Task: estimate the ML-r²SCAN result for Ac5Ge6Sb4Se20 in P-1.
Answer: average sound velocity 1.8 km s⁻¹

Q: What does ML-r²SCAN give for GaNiAu2 in I4/mcm, no. 140?
A: The atomic volume is 15 Å^3/atom.

Task: estimate the ML-r2SCAN+rVV10 result for Ba6Ge2Bi3P4 in Cm, no. 8.
Answer: Re(ε) at 633 nm 8

Task: estimate the ML-r²SCAN result for PtPdIrMn in P4mm, no. 99.
Answer: reflectivity (633 nm) 69 %